Surrogate-model predictions

{"compound": "P-4m2 HgCdTe2(112) [zincblende (110)] on Cmcm YBO3(100)", "method": "ML-estimated r2SCAN+rVV10", "work per unit area to separate the interface into two free surfaces [J/m²]": 0.79}
{"compound": "PtSn(10-10)/Se(10-10)", "method": "ML-estimated r2SCAN+rVV10", "remark": "this method failed a lab check: work of separation", "work per unit area to separate the interface into two free surfaces [J/m²]": 0.67}
{"compound": "SnTe(100)/AgInSe2(101)", "method": "ML-estimated r2SCAN+rVV10", "work per unit area to separate the interface into two free surfaces [J/m²]": 0.52}
{"compound": "Y(0001) on B-terminated ReB2(0001) (rhenium diboride type)", "method": "ML-estimated r2SCAN+rVV10", "remark": "this method has passed no lab check, and failed one on pairs that react", "reversible work per unit area to separate the interface into two free surfaces [J/m²]": 3.84}
{"compound": "Pmna PdP2O6(210) on R-3 BiI3(01-12)", "method": "ML-estimated r2SCAN+rVV10", "work per unit area to separate the interface into two free surfaces [J/m²]": 1.03}
{"compound": "F-43m ZnS(110) on F-43m CuCl(110)", "method": "ML-estimated r2SCAN+rVV10", "work per unit area to separate the interface into two free surfaces [J/m²]": 0.89}
{"compound": "Pt3Sn(111) on YSi(010) (CrB type)", "method": "ML-estimated r2SCAN+rVV10", "remark": "this method has passed no lab check, and failed one on pairs that react", "reversible work per unit area to separate the interface into two free surfaces [J/m²]": 2.93}
{"compound": "LiZnP(110)/BiInO3(010)", "method": "ML-estimated r2SCAN+rVV10", "work per unit area to separate the interface into two free surfaces [J/m²]": 1.3}
{"compound": "CaCd2Sb2(0001)/CaGeN2(110)", "method": "ML-estimated r2SCAN+rVV10", "work per unit area to separate the interface into two free surfaces [J/m²]": 0.89}
{"compound": "NbB2(0001)/hexagonal MoTe2(0001)", "method": "ML-estimated r2SCAN+rVV10", "remark": "this method failed a lab check: work of separation", "work per unit area to separate the interface into two free surfaces [J/m²]": 1.89}
{"compound": "Ti(10-11)/YB4(100)", "method": "ML-estimated r2SCAN+rVV10", "work per unit area to separate the interface into two free surfaces [J/m²]": 3.45}
{"compound": "Y(0001) on N-terminated TaN(11−21) (ε-TaN structure)", "method": "ML-estimated r2SCAN+rVV10", "remark": "this method has passed no lab check, and failed one on pairs that react", "reversible work per unit area to separate the interface into two free surfaces [J/m²]": 3.8}
{"compound": "Ge(110)/LiBr(100)", "method": "ML-estimated r2SCAN+rVV10", "work per unit area to separate the interface into two free surfaces [J/m²]": 0.31}
{"compound": "Sb(0001) on NbB(111) (CrB type)", "method": "ML-estimated r2SCAN+rVV10", "remark": "this method has passed no lab check, and failed one on pairs that react", "reversible work per unit area to separate the interface into two free surfaces [J/m²]": 1.48}
{"compound": "HgPo(100)/SrF2(110)", "method": "ML-estimated r2SCAN+rVV10", "remark": "this method failed a lab check: work of separation", "work per unit area to separate the interface into two free surfaces [J/m²]": 0.29}
{"compound": "Ti2N(210)/6H SiC(0001)A", "method": "ML-estimated r2SCAN+rVV10", "remark": "this method failed a lab check: work of separation", "work per unit area to separate the interface into two free surfaces [J/m²]": 4.08}
{"compound": "In(101)/LuRh2(110)", "method": "ML-estimated r2SCAN+rVV10", "work per unit area to separate the interface into two free surfaces [J/m²]": 3.05}
{"compound": "Pm-3m TmTl(110) on I4/mmm Ba4As2O(001)", "method": "ML-estimated r2SCAN+rVV10", "remark": "this method failed a lab check: work of separation", "work per unit area to separate the interface into two free surfaces [J/m²]": 0.94}
{"compound": "Ac(110)/Cu(111)", "method": "ML-estimated r2SCAN+rVV10", "work per unit area to separate the interface into two free surfaces [J/m²]": 2.19}
{"compound": "I-42m Cu2HgGeS4(001) on Pnma CaSnO3(100)", "method": "ML-estimated r2SCAN+rVV10", "work per unit area to separate the interface into two free surfaces [J/m²]": 0.78}
{"compound": "Cu2SnTe3(010)/Hf3Si2(100)", "method": "ML-estimated r2SCAN+rVV10", "work per unit area to separate the interface into two free surfaces [J/m²]": 2.04}
{"compound": "CuPd(110) on Bi2O3(−101) (bismite structure)", "method": "ML-estimated r2SCAN+rVV10", "remark": "this method failed a lab check: a work of adhesion's change between two substrates", "reversible work per unit area to separate the interface into two free surfaces [J/m²]": 1.08}
{"compound": "MgCu2(100)/Na(110)", "method": "ML-estimated r2SCAN+rVV10", "work per unit area to separate the interface into two free surfaces [J/m²]": 1.28}
{"compound": "Im-3m Mo(110) on P42/mnm MgF2(100)", "method": "ML-estimated r2SCAN+rVV10", "remark": "this method failed a lab check: work of separation", "work per unit area to separate the interface into two free surfaces [J/m²]": 0.67}
{"compound": "Mo3Ge(100)/MgS(100)", "method": "ML-estimated r2SCAN+rVV10", "remark": "this method failed a lab check: work of separation", "work per unit area to separate the interface into two free surfaces [J/m²]": 1.15}
{"compound": "Pd5B2(100)/TmIn3(111)", "method": "ML-estimated r2SCAN+rVV10", "work per unit area to separate the interface into two free surfaces [J/m²]": 2.83}
{"compound": "Sr2Nb5O9(001)/Pd(100)", "method": "ML-estimated r2SCAN+rVV10", "work per unit area to separate the interface into two free surfaces [J/m²]": 2.05}
{"compound": "Mg(0001) on LiYF4(101) (scheelite type)", "method": "ML-estimated r2SCAN+rVV10", "remark": "this method failed a lab check: a work of adhesion's change between two substrates", "reversible work per unit area to separate the interface into two free surfaces [J/m²]": 0.37}
{"compound": "ScAl3(110)/ferroelectric orthorhombic ZrO2(110)", "method": "ML-estimated r2SCAN+rVV10", "remark": "this method failed a lab check: work of separation", "work per unit area to separate the interface into two free surfaces [J/m²]": 1.79}
{"compound": "P4/mmm CuAu(001) on I4/mcm Fe2B(101)", "method": "ML-estimated r2SCAN+rVV10", "work per unit area to separate the interface into two free surfaces [J/m²]": 3.62}
{"compound": "Pm-3m VRh3(100) on Pm-3n Nb3Pt(100)", "method": "ML-estimated r2SCAN+rVV10", "work per unit area to separate the interface into two free surfaces [J/m²]": 5.46}
{"compound": "Pmmn Cu3Al(100) on C2/c GdNbO4(22-1)", "method": "ML-estimated r2SCAN+rVV10", "remark": "this method failed a lab check: work of separation", "work per unit area to separate the interface into two free surfaces [J/m²]": 1.21}